Machine-learning estimates, not calculations

Within estimated HSE06 hybrid DFT, Mn_Hf–Mg_Hf in hafnium dioxide (HfO2) in Pca2_1 (remark: shallow levels aren't counted) is found to have a transition level below conduction band (-3/-4) of 2.55 eV.